Surrogate-model predictions

## 4H-SiC, P dopant on a C site adjacent to the C vacancy (P_C–V_C)
surrogate HSE06 hybrid DFT results
binding energy E_b (neutral pair from neutral constituents, positive = bound): 1.81 eV

## ZnTe, migration of the vanadium interstitial, net charge 0
ML-predicted HSE06 hybrid DFT results
migration barrier: 1.1 eV

## monoclinic HfO2 (P21/c), Sn on Hf's site next to interstitial N
surrogate HSE06 hybrid DFT results
remark: shallow levels aren't counted
trap level E_t − E_v (+/2+): 2.04 eV

## Si3N4 (P63/m), C migration by the vacancy mechanism, β-phase, on N's site, paired with a vacancy of N, charge +2
ML-predicted r2SCAN meta-GGA results
migration barrier: 3.96 eV

## Si, substitutional Be adjacent to substitutional Sb (Be_Si–Sb_Si)
surrogate HSE06 hybrid DFT results
binding energy E_b (neutral pair from neutral constituents, positive = bound): 2.28 eV

## α-Al₂O₃, Cu interstitial defect adjacent to a Cu interstitial defect (Cuᵢ–Cuᵢ)
estimated HSE06 hybrid DFT results
binding energy E_b (p-type limit, E_F = E_v, positive = bound): -2.34 eV

## AlN, Ga dopant on an Al site adjacent to a Cl interstitial defect (Ga_Al–Clᵢ)
ML-estimated HSE06 hybrid DFT results
remark: shallow levels aren't counted
donor ionization energy (0/+): 2.46 eV

## α-quartz GeO₂, B dopant on a Ge site adjacent to a C dopant on an O site (B_Ge–C_O)
ML-predicted HSE06 hybrid DFT results
binding energy E_b (B_Ge′ + C_O•• -> (B_Ge–C_O)•, positive = bound): 3.51 eV

## CuAu-I ordered GaInAs₂ (P4̄m2), Al dopant on an In site adjacent to the Ga vacancy (Al_In–V_Ga), ordered arrangement of the alloy atoms
estimated HSE06 hybrid DFT results
remark: shallow levels aren't counted
trap level E_t − E_v (2-/-): 0.31 eV

## Pt, vacancy-mediated Ba diffusion on the Pt sublattice
estimated r2SCAN meta-GGA results
migration barrier: 2 eV

## Cu2O (Pn-3m), F migration by the interstitial mechanism, cuprite, charge +1
ML-r2SCAN meta-GGA results
migration barrier: 0.85 eV

## beta-Ga₂O₃, C dopant on a Ga site adjacent to an In dopant on a Ga site (C_Ga–In_Ga)
ML-estimated HSE06 hybrid DFT results
remark: shallow levels aren't counted
trap level E_t − E_v (+/2+): 0.43 eV

## α-quartz SiO2 (P3221), P on Si's site next to interstitial Cu
ML-predicted HSE06 hybrid DFT results
remark: shallow levels aren't counted
trap level E_t − E_v (0/2+): 3.85 eV

## 2H-WS₂ (P6₃/mmc), Al dopant on a W site adjacent to a Nb dopant on a W site (Al_W–Nb_W)
ML-predicted HSE06 hybrid DFT results
binding energy E_b (p-type limit, E_F = E_v, positive = bound): -0.25 eV

## BN (P63/mmc), Cl migration by the vacancy mechanism, hexagonal, on N's site, paired with a vacancy of N, charge +3
ML-predicted r2SCAN meta-GGA results
migration barrier: 5.32 eV

## monoclinic ZrO₂ (P2₁/c), C dopant on a Zr site adjacent to a Ti dopant on a Zr site (C_Zr–Ti_Zr)
surrogate HSE06 hybrid DFT results
remark: shallow levels aren't counted
acceptor ionization energy (-/0): 3.75 eV